Estimated by a model fitted to DFT

We ran ML-hybrid DFT (HSE06) on a sulfur-on-oxygen substitution adjacent to interstitial fluorine in rutile germania [P42/mnm, No. 136] and found that its binding energy Eb (neutral pair from neutral constituents, energy cost of separating the pair) is 0.81 eV.

When a magnesium-on-silicon substitution adjacent to antisite silicon on the carbon sublattice in 4H-silicon carbide [P63mc, No. 186] is calculated with ML-predicted hybrid DFT (HSE06) (remark: shallow levels aren't counted), the charge-state transition level (2+/0) referenced to the VBM is 0.92 eV.

We ran surrogate DFT (r2SCAN) on Pd migration by the interstitial mechanism in CdTe [F-43m] (zinc-blende, charge +2) and found that its migration barrier is 0.6 eV.

We ran ML-hybrid DFT (HSE06) on a calcium-on-aluminum substitution adjacent to interstitial chromium in wurtzite aluminum nitride [P63mc, No. 186] (remark: shallow levels aren't counted) and found that its charge-state transition level (2+/+) under the CBM is 4.58 eV.

We ran estimated DFT (r2SCAN) on vacancy-mediated niobium diffusion on the gallium sublattice in β-gallium(III) oxide (2- charge state) and found that its migration barrier is 2.42 eV.

We ran ML-hybrid DFT (HSE06) on a missing nitrogen atom adjacent to interstitial sodium in beta-silicon nitride (remark: shallow levels aren't counted) and found that its charge-state transition level (2+/0) referenced to the VBM is 1.87 eV.

When a tin-on-aluminum substitution adjacent to interstitial vanadium in θ-aluminum oxide [C2/m, No. 12] is calculated with ML-hybrid DFT (HSE06), the binding energy Eb ((Sn_{Al}-vanadium_{i})[-] formed from Sn_{Al}[-] + vanadium_{i}[0], energy cost of separating the pair) is 0.98 eV.

We ran estimated hybrid DFT (HSE06) on an aluminum-on-gallium substitution adjacent to a tellurium-on-nitrogen substitution in alpha-gallium nitride and found that its binding energy Eb (neutral pair from neutral constituents, energy cost of separating the pair) is 0.04 eV.